# Output of a DFT surrogate for materials that may not exist (not calculations)

Crystal  Symmetry  Functional  Result
Ca2TiSn3Sb4  P-4m2, #115  ML-r2SCAN meta-GGA  reflectance at a wavelength of 550 nm 53.8 %
BaCu4Au  Cmmm, #65  ML-r2SCAN meta-GGA  ν 0.354